Machine-learning estimates, not calculations

* film of AuSn(101̄0) on Ca₂V₂O₇(100): ML-predicted r2SCAN+rVV10 (remark: this method failed a lab check: work of separation) work of separation W_sep 0.56 J m-2
* film of LaPd₃(100) on Ba₂NF(0001): ML-predicted r2SCAN+rVV10 (remark: this method failed a lab check: work of separation) work of separation W_sep 1.07 J m-2
* film of HfC(100) on Ho₂O₂Se(011̄1): ML-predicted r2SCAN+rVV10 (remark: this method failed a lab check: work of separation) work of separation W_sep 1.05 J m-2
* P63/mmc Zr(10-10) on P42/mnm RuO2(101): ML-predicted r2SCAN+rVV10 work of separation W_sep 6.45 J m-2
* film of Ru(0001) on InP(111)B: ML-predicted r2SCAN+rVV10 (remark: this method failed a lab check: work of separation) work of separation W_sep 3.66 J m-2
* film of KO(111) on CaMg₂Sb₂(0001): ML-predicted r2SCAN+rVV10 work of separation W_sep 1 J m-2
* P42/mnm MoO2(101) on R-3m PtCoO2(0001): ML-predicted r2SCAN+rVV10 work of separation W_sep 4.03 J m-2
* film of Bi₂O₂Te(103) on KH(110): ML-predicted r2SCAN+rVV10 work of separation W_sep 0.64 J m-2
* P4/mbm Ta3B2(110) on R-3m Y2C(0001): ML-predicted r2SCAN+rVV10 work of separation W_sep 3.25 J m-2
* Im-3m Ir3Ge7(100) on P6/mmm VB2(10-12): ML-predicted r2SCAN+rVV10 work of separation W_sep 3.6 J m-2
* film of Cr₃Si(110) on BaAg₂(011): ML-predicted r2SCAN+rVV10 work of separation W_sep 2.29 J m-2
* film of VB₂(101̄1) on Ni(111): ML-predicted r2SCAN+rVV10 work of separation W_sep 4.14 J m-2